Surrogate-model predictions

4H-SiC, Hf_Si-Ta_C associate by estimated DFT-HSE06 => binding energy (positive if they attract) (Hf_Si(0) + Ta_C(-1) → Hf_Si–Ta_C(-1)) 0.42 eV